These calculated values have been blurred a little, so none is exact

β-Ga$_2$O$_3$, nearest-neighbor $\mathrm{F_{O}}$–$\mathrm{C_{O}}$ pair / approximate HSE06 / transition level (+/-) above E$_v$ 3.18 eV
cubic Y2O3 in Ia-3, Ge on Y's site next to N on O's site / approximate HSE06 / transition level (0/2-) above E$_v$ 4.23 eV